ML estimates (not simulated directly).

- Be₂PbSnSi₄ (beryllium lead tin silicide) [I-4, tetragonal]: ML-HSE06 predicted band-gap energy 0.31 eV
- ReAl on an a-Al₂O₃ substrate: ML-r2SCAN (remark: a learned potential made the glass) ideal work of separation with unrelaxed surfaces 1.87 J m⁻²
- a-Ge₀.₁₈Si₀.₀₆Se₀.₇₆: ML-r²SCAN+D3 (remark: a learned potential made the glass) predicted electronic gap not counting tail states 1.81 eV
- PdTe/Si (111) stack, with interfacial N: ML-r2SCAN interfacial energy -0.11 J m⁻²
- MgTiRhPd intermetallic [F-43m, cubic], (100) surface plane: ML-r2SCAN electron work function 4.03 eV
- Ta4PB [P4/mcc], (221) surface: ML-r2SCAN electron work function 4.11 eV
- GaP0.6875Sb0.3125/In0.8125Ga0.1875P on GaAs(001): ML-HSE06+SOC (remark: this method failed a lab check) valence-band offset (first layer minus the second layer) 0.52 eV
- RuZn₃/AlN (000-1) stack: ML-r²SCAN with HSE06 band edges (remark: this method failed a lab check) electron injection barrier 3.23 eV
- Sr₇GeH₁₂I₂Br₂ [P2₁/c, monoclinic]: ML-r2SCAN electron band mass 1.13 m_e
- PtPdCu3 [Cm]: ML-r2SCAN predicted band-gap energy 0.00 eV
- Hf₂MoO₇ (hafnium molybdenum oxide) [R3m, rhombohedral]: ML-r²SCAN+rVV10 and HSE06 static dielectric constant 12.6
- BiScSe₃ (bismuth scandium selenide) [R3c, rhombohedral], scandium interstitial migration, ion charge: 3, path: the easiest: ML-HSE06 on a learned potential's paths migration energy ΔEm 1.57 eV
- ScGa/Si (110) stack, with interfacial Y: ML-r²SCAN with HSE06 band edges (remark: this method failed a lab check) electron injection barrier 0.33 eV
- CsTaH₂Cl₈ [P-1, triclinic], cesium vacancy: ML-HSE06 (remark: further charges may be stable) transition level ε(0/-1) measured from the VBM 0.99 eV
- InₓGa₁₋ₓP (x = 0.5625)/Si₁₋ₓGeₓ (x = 0.96875) heterojunction, strained to GaAs (001): ML-HSE06+SOC (remark: this method failed a lab check) conduction-band offset (second layer minus the first layer) -0.14 eV
- Ca₂TiSiN₄ [I-4, tetragonal], nitrogen vacancy: ML-HSE06 (remark: further charges may be stable) transition level ε(+1/0) measured from the VBM 2.95 eV
- SrZrWO₆ (strontium zirconium tungsten oxide) [P4/nmm, tetragonal]: ML-r2SCAN static dielectric constant 29.8
- Al2Te3 [R32]: ML-r²SCAN and r²SCAN+rVV10 electronic contribution to the dielectric constant 6.69
- Li₆Ni₆Bi₆O₁₉ (lithium nickel bismuth oxide) [P2₁/c, monoclinic], nickel vacancy migration, ion charge: 2, path: the easiest: ML-r²SCAN on a learned potential's paths migration energy ΔEm 2.04 eV
- (100)-oriented Tb₂Bi₄TeSe₁₁ surface [C2/m, monoclinic], from the bulk band edges: ML-r²SCAN+rVV10 (remark: 4f levels left out) ionization potential (IP) 5.32 eV
- Rb₃NaBe₃Cu₂Te₆ [C222, orthorhombic]: ML-r²SCAN+rVV10 predicted band-gap energy 1.61 eV
- Ba₃Ga₂As₄ (barium gallium arsenide) [C2/c, monoclinic], (10-1) surface plane: ML-r2SCAN ionization potential (IP) 3.48 eV
- Ba₂CoPdN (barium cobalt palladium nitride) [P4/mmm, tetragonal]: ML-r2SCAN intraband plasma frequency 1.82 eV
- V₂MnB₂ (vanadium manganese boride) [P4/mbm, tetragonal]: ML-r2SCAN formation energy -0.68 eV per atom
- BaSrY₂S₅ (barium strontium yttrium sulfide) [Pbam, orthorhombic], (130) surface plane: ML-r2SCAN ionization potential (IP) 5.00 eV
- ScMgCCl [P6₃mc, hexagonal], neutral carbon vacancy, μ_C at the C-rich limit: ML-r2SCAN defect formation energy 2.42 eV
- La₃Pd₂Sb₄ (lanthanum palladium antimonide) [C2/m, monoclinic], neutral antimony vacancy, μ_Sb at the Sb-rich limit: ML-r2SCAN defect formation energy 1.56 eV
- RbNaFe2Se4 [I4/mcm]: ML-r²SCAN+rVV10 predicted band-gap energy 1.05 eV
- Ta₈Nb₈AlRh₃ intermetallic [Cmmm, orthorhombic]: ML-r2SCAN intraband plasma frequency 4.04 eV
- Sr₅CaMg₄Si₂Ge₃ [P2₁/c, monoclinic]: ML-r2SCAN bulk modulus K 41.3 GPa
- EuCoSnF [P4/nmm]: ML-r2SCAN shear modulus G 34.8 GPa
- cubic CaF₂ (110)/monoclinic Ba₂ZnO₃ (001) interface, coincidence cell 2: ML-r²SCAN+rVV10 (remark: this method failed a lab check) interfacial work of separation 0.95 J m⁻²